ML-r2SCAN+rVV10 gives ZnSe(110)/Ta3AlC2(0001), coincidence cell 2 (remark: this method failed a lab check) a work per unit area to separate the interface into two free surfaces of 2.54 J m⁻².
ML-r2SCAN+rVV10 predicts that PaN(111)/rhombohedral GeTe(11-20) (remark: this method failed a lab check) has a work per unit area to separate the interface into two free surfaces of 2.58 J m⁻².
ML-r2SCAN+rVV10 gives Nb3Se4(10-10)/InP(100), coincidence cell 2 (remark: this method failed a lab check) a work per unit area to separate the interface into two free surfaces of 1.19 J m⁻².
ML-r2SCAN+rVV10 predicts that Pt2Si(101)/CuSbS2(001) (remark: this method failed a lab check) has a work per unit area to separate the interface into two free surfaces of 1.07 J m⁻².